| formula | space group | functional | remark | result |
|---|---|---|---|---|
| calcium zinc arsenide CaZnAs | C2/m | ML-DFT (r2SCAN) | - | modulus of rigidity 31.2 GPa |
| Sr0.5Pb0.5Sn0.75Ti0.25O3/K0.5Ag0.5TaO3 heterostructure on Sr0.5Pb0.5Sn0.75Ti0.25O3(001) | - | an ML model of a dielectric-dependent hybrid + spin-orbit coupling | this method failed a lab check | barrier height for holes going from the first layer to the second layer 0.44 eV |